# Values estimated by a neural network for materials that may not exist

According to ML-r2SCAN+rVV10, the sodium iron chromium oxide Na3Fe4CrO9 in #15 has an electron band mass of 5.8 m_0. At the ML-r²SCAN level, the (112) surface plane of Ti5Nb2Au intermetallic in #139 shows a vacuum work function of 3.82 eV. At the ML-r²SCAN level, Mn4SiBi2 in #140 shows a shear modulus G of 30.9 GPa. According to ML-r²SCAN, germanium(110) covered by Ti3Pt5 has an interfacial energy σ of 0.72 J m-2.